{"formula": "Ca5Bi7", "sg": "I4/m, #87", "xc": "ML-r²SCAN", "shear modulus [GPa]": 13.1}
{"formula": "Ca3FeAl3Ge2", "sg": "P6322, #182", "xc": "ML-r²SCAN", "shear modulus [GPa]": 48.4}